* tetragonal Li$_6$CrF$_8$ (I4/mmm): ML-r2SCAN+U and HSE06 static dielectric constant 8.9
* triclinic Sr$_2$Sc$_2$(Lu$_2$O$_5$)(LuO$_3$)$_2$ (P$\bar{1}$): ML-r²SCAN static dielectric constant 17.1
* tetragonal MgSmCuO$_3$Cl (P4/nmm): ML-r2SCAN and HSE06 static dielectric constant 13.7
* tetragonal Zn$_3$Ta$_2$O$_8$ (I4$_1$/a): ML-r2SCAN+U and HSE06 static dielectric constant 23.2
* trigonal Ba$_7$BiRu$_{16}$O$_{48}$ (P31m): ML-r2SCAN and r2SCAN+rVV10 static dielectric constant 18.0
* BaSr2CaMg2In4P8 (C2/m): ML-r2SCAN and r2SCAN+rVV10 static dielectric constant 18.7
* hexagonal CuNb$_2$O$_6$ (copper niobate) (P6$_3$/m): ML-r2SCAN+U, with HSE06's ε∞ static dielectric constant 19.1
* CaSc4O7 (C2/c): ML-r²SCAN static dielectric constant 12.6
* triclinic MnC4H4O4·4H2O (P-1, triclinic): ML-r2SCAN+U and HSE06 static dielectric constant 4.72
* monoclinic Ag$_2$HfF$_6$ (C2/c): ML-r²SCAN static dielectric constant 11.4
* triclinic Sr$_2$B$_2$S$_5$ (P1): ML-r2SCAN and r2SCAN+rVV10 static dielectric constant 8.1
* monoclinic PbCuP$_2$O$_7$ (P2$_1$/c): ML-r²SCAN static dielectric constant 12.8
* Cs6Na2Mn3ZnF16 (P-1): ML-r²SCAN static dielectric constant 8.7
* trigonal Ba$_3$MgV$_2$O$_9$ (P$\bar{3}$m1): ML-r²SCAN static dielectric constant 66
* monoclinic BaCaFeF$_7$ (P2/c): ML-r2SCAN+U and HSE06 static dielectric constant 10.0
* monoclinic MgCrF$_6$ (P2$_1$/c): ML-PBEsol+U static dielectric constant 6.44
* orthorhombic Sc$_6$RhO$_{12}$ (Pmmm): ML-r2SCAN, with HSE06's ε∞ static dielectric constant 37.4
* monoclinic BaSrCrO$_4$ (P2$_1$/m): ML-r2SCAN+U, with HSE06's ε∞ static dielectric constant 16.1
* triclinic In$_4$Ga$_{12}$Se$_5$S$_{15}$ (P1): ML-r2SCAN+rVV10 static dielectric constant 14.5
* monoclinic LiCaYbZnI$_7$ (P2$_1$): ML-r2SCAN+rVV10 static dielectric constant 8.3
* LuPO4 (I41/amd): ML-HSE static dielectric constant 8.5
* monoclinic RaLaZnRuO$_6$ (Pc): ML-r2SCAN and HSE06 static dielectric constant 26.2
* Li2CdSiO4 (Pmn21): ML-r²SCAN static dielectric constant 7.1
* ZnMoWO6 (P21212): ML-r2SCAN+D4 static dielectric constant 21.2
* orthorhombic LiTaO$_2$(CO$_3$) (Pmn2$_1$): ML-r2SCAN and HSE06 static dielectric constant 14.9
* tetragonal Pb$_3$CoIn$_8$O$_{16}$ (P$\bar{4}$m2): ML-r2SCAN+U and HSE06 static dielectric constant 18.7
* tetragonal ZnSiP$_2$ (zinc silicon phosphide) (I$\bar{4}$2d): ML-r²SCAN static dielectric constant 11.2
* monoclinic CoAl$_5$Te$_3$O$_{18}$ (P2$_1$/c): ML-r2SCAN and HSE06 static dielectric constant 10.5
* K3LiNp2S6 (C2/m): ML-r2SCAN and r2SCAN+rVV10 static dielectric constant 11.6
* orthorhombic SrGa$_2$Te$_4$ (Fddd): ML-r²SCAN static dielectric constant 12.0
* trigonal La$_2$SnO$_4$ (P3$_1$): ML-r²SCAN static dielectric constant 20.0
* orthorhombic CuI$_2$·H$_2$O (Pnma): ML-r2SCAN and r2SCAN+rVV10 static dielectric constant 8.8